Properties predicted by machine learning for real and hypothetical materials:

We ran ML-HSE06 on LiAg6AuBr4Cl4 (Amm2) and found that its estimated least direct gap is 2.36 eV.